Estimated by a model fitted to DFT

* Al2O3 (space group C2/m), vacancy-assisted Re on Al sites (with V_Al) carrying total charge -1, θ-phase: ML-r2SCAN long-range migration barrier 3.07 eV
* zinc-blende GaAs, one Sr atom in place of a host Ga atom in the first coordination shell of the F_As substitutional defect: surrogate HSE06 pair binding energy for a Fermi level at the conduction band's bottom 1.49 eV
* HfSiO4 (space group I41/amd), one Fe atom in an interstitial position immediately neighbouring substitutional Al on the Si site: surrogate HSE06 binding energy at E_F = the valence band's top 1.24 eV
* zinc-blende SiGe (space group F-43m), 1NN complex of substitutional Se on the Si site with an interstitial Co atom, an ordered alloy: ML-estimated HSE06 binding energy (positive if they attract) (between neutral defects) 0.51 eV